Formula & Symmetry & Theory & Phonon free energy at 600 K [meV/atom] \\
\hline
Co5 Na2 O10 & P-1 & ML-r2SCAN+U & -14 \\
Y3Sc2As5 & P63/mmc & ML-DFT (r2SCAN) & -156 \\
Cu1 Mg1 O5 Sn8 Te5 & P1 & ML-r2SCAN+rVV10 & -182 \\
O5 P1 V1 & Pna2_1 & ML-DFT (r2SCAN) & 1 \\